Surrogate-model predictions

[surrogate r2SCAN+rVV10] Ni(001) on B-ended ZrB2(0001) (aluminium diboride structure) (remark: this method has passed no lab check, and failed one on pairs that react): ideal work of separation = 5.54 J m⁻²
[surrogate r2SCAN+rVV10] AcH₂(111)/PdCu₃(110) stack: ideal work of separation = 2.58 J m⁻²
[surrogate r2SCAN+rVV10] Hf₃Al₃C₅(0001)/PtSi(101) stack: ideal work of separation = 3.11 J m⁻²
[surrogate r2SCAN+rVV10] cubic SrZrO₃(100)/SrCuAs(101̄0) stack: ideal work of separation = 1 J m⁻²
[surrogate r2SCAN+rVV10] TiB₂(101̄1)/NiSi(111) stack: ideal work of separation = 3.71 J m⁻²
[surrogate r2SCAN+rVV10] Ni₂Si(100)/NbP(001) stack: ideal work of separation = 4.46 J m⁻²
[surrogate r2SCAN+rVV10] Ir(111)/YVO₄(110) interface (remark: this method failed a lab check: a work of adhesion's change between two substrates): ideal work of separation = 0.97 J m⁻²
[surrogate r2SCAN+rVV10] Li(100)/CaH₂(100) stack (remark: this method failed a lab check: work of separation): ideal work of separation = 0.84 J m⁻²
[surrogate r2SCAN+rVV10] Pt₂Ge(101̄0)/Pd₂Ge(101̄0) stack: ideal work of separation = 3.7 J m⁻²
[surrogate r2SCAN+rVV10] Be(0001)/RuAs₂(010) stack (remark: this method failed a lab check: work of separation): ideal work of separation = 2.16 J m⁻²
[surrogate r2SCAN+rVV10] Sn(100)/AuSn(0001) stack: ideal work of separation = 1.76 J m⁻²
[surrogate r2SCAN+rVV10] Hf₃Te₂(001)/FeNi₃(111) stack: ideal work of separation = 1.19 J m⁻²
[surrogate r2SCAN+rVV10] Pm-3m ZrRh3(100) on P6/mmm LaGa2(10-11): ideal work of separation = 3.7 J m⁻²
[surrogate r2SCAN+rVV10] Pt₂Si(100)/tetragonal PbTiO₃(100) stack (remark: this method failed a lab check: work of separation): ideal work of separation = 1.25 J m⁻²
[surrogate r2SCAN+rVV10] P6/mmm LaCu2(10-11) on Pbam Y4C5(010): ideal work of separation = 2.23 J m⁻²
[surrogate r2SCAN+rVV10] Cu₂S(102)/AgScSe₂(101̄0) stack: ideal work of separation = 0.68 J m⁻²